radium mercury oxide (RaHgO$_{2}$) (No. 166) by ML-DD-RSH-CAM with spin-orbit coupling → estimated E$_{gap}$ 5.21 eV
K3Gd(PO4)2 (P21/m) by ML-hybrid DFT (HSE06) → estimated E$_{gap}$ 6.80 eV
silver tantalum oxide (AgTaO$_{3}$) (No. 63) by ML-hybrid DFT (HSE06) → estimated E$_{gap}$ 3.06 eV
SrMg$_{2}$P$_{2}$O$_{8}$ (No. 147) by ML-DD-r2SCANH with spin-orbit coupling → estimated E$_{gap}$ 9.47 eV
Cs$_{4}$Sn$_{3}$P$_{10}$Pb$_{3}$O$_{38}$ (No. 11) by ML-hybrid DFT (HSE06) → estimated E$_{gap}$ 4.69 eV
MoRbSbO$_{6}$ (No. 149) by ML-hybrid DFT (HSE06) → estimated E$_{gap}$ 3.22 eV
platinum bismuth selenide (PtBiSe) (No. 14) by ML-GW (G0W0@r2SCAN) → estimated E$_{gap}$ 0.44 eV
NbSb4O8F (P4mm) by ML-hybrid DFT (HSE06) → estimated E$_{gap}$ 2.75 eV
InZn$_{16}$Ag$_{7}$B$_{8}$O$_{32}$ (No. 121) by ML-hybrid DFT (HSE06) → estimated E$_{gap}$ 1.26 eV
EuRbSbSe$_{3}$ (No. 14) by ML-hybrid DFT (HSE06) → estimated E$_{gap}$ 1.54 eV
magnesium lead oxide (MgPb$_{4}$O$_{5}$) (No. 166) by ML-hybrid DFT (HSE06) → estimated E$_{gap}$ 2.02 eV
lanthanum bromide (La$_{2}$Br$_{5}$) (No. 11) by ML-hybrid DFT (HSE06) → estimated E$_{gap}$ 1.16 eV
Bi$_{4}$O$_{4}$TeS$_{2}$ (No. 15) by ML-evGW0 → estimated E$_{gap}$ 1.32 eV
Na2HgSiSe4 (C2/m) by ML-hybrid DFT (HSE06) → estimated E$_{gap}$ 2.26 eV
LiB3O5 (Pna21) by ML-hybrid DFT (HSE06) → estimated E$_{gap}$ 8.47 eV
C$_{18}$H$_{13}$BrS (No. 2) by ML-hybrid DFT (HSE06) → estimated E$_{gap}$ 3.23 eV
Si$_{15}$H$_{11}$F$_{2}$PO (No. 2) by ML-hybrid DFT (HSE06) → estimated E$_{gap}$ 2.54 eV
cesium thallium vanadium chloride (CsTl$_{2}$VCl$_{5}$) (No. 71) by ML-hybrid DFT (HSE06) → estimated E$_{gap}$ 3.42 eV
dysprosium aluminum telluride (DyAlTe$_{3}$) (No. 62) by ML-hybrid DFT (HSE06) (remark: 4f levels left out) → estimated E$_{gap}$ 1.31 eV
Mo$_{2}$O$_{3}$F (No. 63) by ML-hybrid DFT (HSE06) → estimated E$_{gap}$ 0.14 eV
intermetallic Ga$_{4}$Cu$_{2}$SnPt (No. 160) by ML-hybrid DFT (HSE06) → estimated E$_{gap}$ 0.00 eV
B$_{24}$SbAs$_{23}$ (No. 157) by ML-hybrid DFT (HSE06) → estimated E$_{gap}$ 1.71 eV
Zn3Cu3Ge2Te5S5 (P1) by ML-hybrid DFT (HSE06) → estimated E$_{gap}$ 0.00 eV
Bi$_{3}$VK$_{2}$Sb$_{2}$Se$_{5}$S$_{3}$ (No. 40) by ML-hybrid DFT (HSE06) → estimated E$_{gap}$ 1.30 eV
lithium cadmium cobalt fluoride (LiCdCoF$_{8}$) (No. 1) by ML-hybrid DFT (HSE06) → estimated E$_{gap}$ 2.65 eV
U$_{4}$Mg$_{8}$Rb$_{3}$K$_{9}$S$_{24}$ (No. 2) by ML-hybrid DFT (HSE06) → estimated E$_{gap}$ 2.27 eV
MgAuInSe3 (Cm) by ML-G0W0@HSE06 with spin-orbit coupling → estimated E$_{gap}$ 1.02 eV
potassium uranium oxide (K$_{2}$U$_{3}$O$_{9}$) (No. 164) by ML-hybrid DFT (HSE06) → estimated E$_{gap}$ 2.82 eV
Sr$_{2}$I$_{3}$Cl (No. 12) by ML-hybrid DFT (HSE06) → estimated E$_{gap}$ 4.87 eV
Cu$_{8}$Mg$_{8}$Sb$_{15}$S (No. 5) by ML-HSEsol → estimated E$_{gap}$ 0.00 eV
In$_{3}$Nb$_{2}$Sr$_{4}$Ba$_{8}$AsO$_{24}$ (No. 4) by ML-hybrid DFT (HSE06) → estimated E$_{gap}$ 4.30 eV
KSbTe (No. 8) by ML-hybrid DFT (HSE06) → estimated E$_{gap}$ 0.76 eV